Properties predicted by machine learning for materials that may not exist.

ML-r²SCAN run on Ni5Cr3 intermetallic (No. 123) finished: elastic constant (C13) = 129 GPa
ML-r²SCAN run on K2PbC2O6 (No. 166) finished: elastic constant (C13) = 26 GPa
ML-r²SCAN run on Ga3RhIr2 intermetallic (No. 65) finished: elastic constant (C13) = 193 GPa
ML-r²SCAN+U and HSE06 run on NiBCrO4 (P4122) finished: elastic constant (C13) = 152 GPa
ML-r²SCAN run on Sc2TiGa6 intermetallic (No. 191) finished: elastic constant (C13) = 59 GPa
ML-r²SCAN run on ZnHf2O5 (Cmcm) finished: elastic constant (C13) = 117 GPa
ML-r²SCAN run on ZrTiRh4Zn2 intermetallic (No. 123) finished: elastic constant (C13) = 160 GPa
ML-r²SCAN run on HfZr3V3Zn2Cu5 (C2/m) finished: elastic constant (C13) = 93 GPa